Estimates for ideal, clean interfaces

Calculations on titanium disilicide (010) (Cmcm) on top of rhombohedral NaTmS2 (10-14) with estimated r²SCAN+rVV10 (remark: this method failed a lab check: work of separation) yield an ideal work of separation of 1.39 J/m2.
Calculations on cubic indium arsenide (111)A on top of rhombohedral thallium bismuth sulfide (01-12) with estimated r²SCAN+rVV10 yield an ideal work of separation of 1.14 J/m2.
Calculations on P6/mmm YGa2(10-11) on R-3 ScCl3(0001) with estimated r²SCAN+rVV10 (remark: this method failed a lab check: work of separation) yield an ideal work of separation of 0.28 J/m2.
With estimated r²SCAN+rVV10, we obtain for tetragonal titanium aluminide (110) on top of cubic copper disulfide (100) an ideal work of separation of 3.73 J/m2.
With estimated r²SCAN+rVV10, we obtain for cubic niobium (110) on top of cubic ceria (111) (remark: this method failed a lab check: work of separation) an ideal work of separation of 2.83 J/m2.
With estimated r²SCAN+rVV10, we obtain for Pnma Pd3B(010) on Pmmn CuTe(001) an ideal work of separation of 1.32 J/m2.
Calculations on nickel monoaluminide (110) on top of iridium oxide (101) (rutile type) with estimated r²SCAN+rVV10 (remark: this method has passed no lab check, and failed one on pairs that react) yield an ideal work of separation of 3.43 J/m2.
With estimated r²SCAN+rVV10, we obtain for rhombohedral PdCoO2 (01-15) on top of tetragonal AgYTe2 (001) (remark: this method failed a lab check: work of separation) an ideal work of separation of 1.87 J/m2.
Calculations on orthorhombic titanium monoboride (101) on top of orthorhombic tantalum iridium telluride (001) with estimated r²SCAN+rVV10 yield an ideal work of separation of 2.04 J/m2.
With estimated r²SCAN+rVV10, we obtain for Im-3m Nb(111) on Im-3m Mo(111) an ideal work of separation of 6.84 J/m2.
Calculations on monoclinic CuAl (10-1) on top of rhombohedral ZnPdF6 (0001) with estimated r²SCAN+rVV10 (remark: this method failed a lab check: work of separation) yield an ideal work of separation of 5.33 J/m2.
With estimated r²SCAN+rVV10, we obtain for strontium (111) on top of Ga-terminated Ti2GaC (0001) (211 MAX type) (remark: this method has passed no lab check, and failed one on pairs that react) an ideal work of separation of 1.82 J/m2.
With estimated r²SCAN+rVV10, we obtain for cubic niobium (100) on top of monoclinic zinc pyrovanadate (021) (remark: this method failed a lab check: work of separation) an ideal work of separation of 3.13 J/m2.
With estimated r²SCAN+rVV10, we obtain for cubic rhodium (111) on top of hexagonal tantalum disilicide (0001) an ideal work of separation of 5.89 J/m2.
Calculations on aluminum (111) on top of disilicon dinitride oxide (110) (sinoite type) with estimated r²SCAN+rVV10 (remark: this method failed its lab check) yield an ideal work of separation of 1.68 J/m2.
Calculations on tetragonal Ta3B2 (100) on top of cubic nickel (110) with estimated r²SCAN+rVV10 yield an ideal work of separation of 4.42 J/m2.
With estimated r²SCAN+rVV10, we obtain for cubic Co2FeGa (100) on top of tetragonal CZTSe (100) (remark: this method failed a lab check: work of separation) an ideal work of separation of 2.36 J/m2.
With estimated r²SCAN+rVV10, we obtain for hexagonal Y5Si3 (10-10) on top of orthorhombic InGaN2 (010) [wurtzite (10-10)] (remark: this method failed a lab check: work of separation) an ideal work of separation of 2.68 J/m2.
With estimated r²SCAN+rVV10, we obtain for hexagonal PtSn (10-10) on top of orthorhombic strontium yttrium oxide (001) (remark: this method failed a lab check: work of separation) an ideal work of separation of 1 J/m2.
With estimated r²SCAN+rVV10, we obtain for F-43m CuBr(100) on Fm-3m CaO(100) an ideal work of separation of 0.71 J/m2.
Calculations on cubic MgAu (100) on top of orthorhombic dicalcium germanide (001) with estimated r²SCAN+rVV10 (remark: this method failed a lab check: work of separation) yield an ideal work of separation of 1.74 J/m2.
With estimated r²SCAN+rVV10, we obtain for orthorhombic ditungsten carbide (111) on top of orthorhombic CaAg (111) an ideal work of separation of 2.53 J/m2.
Calculations on monoclinic SrBi2O4 (100) on top of silica (100) (I-42d) with estimated r²SCAN+rVV10 yield an ideal work of separation of 0.81 J/m2.
With estimated r²SCAN+rVV10, we obtain for cubic iron (110) on top of tetragonal Ca3BN3 (110) (remark: this method failed a lab check: work of separation) an ideal work of separation of 1.88 J/m2.
With estimated r²SCAN+rVV10, we obtain for calcium (001) on top of palladium silicide (0001) (Fe2P type) (remark: this method has passed no lab check, and failed one on pairs that react) an ideal work of separation of 2.45 J/m2.
Calculations on tetragonal ruthenium dioxide (101) on top of tetragonal Nb5Se4 (110) with estimated r²SCAN+rVV10 yield an ideal work of separation of 2.16 J/m2.
With estimated r²SCAN+rVV10, we obtain for cubic tantalum (110) on top of cubic lanthanum dihydride (111) an ideal work of separation of 2.19 J/m2.
Calculations on tetragonal tungsten trioxide (001) on top of tetragonal Cu2HgSiTe4 (001) with estimated r²SCAN+rVV10 yield an ideal work of separation of 0.3 J/m2.
With estimated r²SCAN+rVV10, we obtain for cubic LiZn (100) on top of cubic niobium (110) an ideal work of separation of 2.33 J/m2.
With estimated r²SCAN+rVV10, we obtain for cubic TmIn3 (110) on top of tungsten (100) (Im-3m) an ideal work of separation of 3.36 J/m2.
With estimated r²SCAN+rVV10, we obtain for tetragonal CoPt (101) on top of orthorhombic Ag3Sn (100) an ideal work of separation of 2.55 J/m2.
Calculations on cubic LaPb3 (110) on top of tetragonal niobium tetratelluride (100) with estimated r²SCAN+rVV10 yield an ideal work of separation of 1.04 J/m2.